Surrogate-model predictions

[surrogate r²SCAN+rVV10] monoclinic Pd7Se2(001) grown on cubic Cs2TeBr6(111) (remark: this method failed a lab check: work of separation): work of separation W_sep = 0.51 J/m²
[surrogate r²SCAN+rVV10] bcc Nb(100) grown on hexagonal InGaO3(10-12) (remark: this method failed a lab check: work of separation): work of separation W_sep = 3.4 J/m²
[surrogate r²SCAN+rVV10] Fm-3m Au(110) on Fm-3m MgO(100) (remark: this method failed a lab check: work of separation): work of separation W_sep = 0.81 J/m²
[surrogate r²SCAN+rVV10] cubic FeCo(110) grown on tetragonal FePt(100): work of separation W_sep = 4.44 J/m²
[surrogate r²SCAN+rVV10] CuAu(101) on MgB2(10−11) (aluminium diboride type) (remark: this method has passed no lab check, and failed one on pairs that react): work of separation W_sep = 2.55 J/m²
[surrogate r²SCAN+rVV10] orthorhombic TiSi(210) grown on cubic Rb2SnCl6(100) (remark: this method failed a lab check: work of separation): work of separation W_sep = 0.37 J/m²
[surrogate r²SCAN+rVV10] Zr(0001) on LaPO4(001) (monazite type) (remark: this method failed a lab check: a work of adhesion's change between two substrates): work of separation W_sep = 1.5 J/m²
[surrogate r²SCAN+rVV10] P63/mmc Os(0001) on Cmcm ZrGe2(001): work of separation W_sep = 3.44 J/m²
[surrogate r²SCAN+rVV10] Pm-3m CoGa(110) on I-4 ZnIn2Se4(100) (remark: this method failed a lab check: work of separation): work of separation W_sep = 0.79 J/m²
[surrogate r²SCAN+rVV10] Immm V3B4(112) on Fm-3m Cu(111): work of separation W_sep = 3.39 J/m²
[surrogate r²SCAN+rVV10] TiAl(101) on YB-terminated YB2(11−21) (aluminium diboride type) (remark: this method has passed no lab check, and failed one on pairs that react): work of separation W_sep = 3.25 J/m²
[surrogate r²SCAN+rVV10] Pt(111) on BaF2(111) (fluorite type) (remark: this method failed a lab check: a work of adhesion's change between two substrates): work of separation W_sep = 0.63 J/m²